A fitted model's guesses for known or invented materials (not calculations).

According to ML-r2SCAN, quasi-harmonic to first order, Y3Mn6Ge11I15 (Immm) has a r²SCAN orientation-averaged coefficient of linear thermal expansion at 300 K of 19.0 ppm/°C.
According to ML-DFT-r2SCAN, a Ta5Ni4Fe(101) slab (P4/mmm) has a γ_surf of 2.62 J/m².
According to ML-DFT-HSE06, C16H26O2Te2 (P-1) has a predicted electronic band gap of 3.33 eV.
At the ML-DFT-r2SCAN level, SiO2/HfO2 (amorphous, oxide dipole layer with Ca/Sn = 50/50) (remark: a learned potential made the glass; this method failed a lab check; the HfO2 is largely crystalline) shows a threshold-voltage change (ΔVTH) of -0.467 V.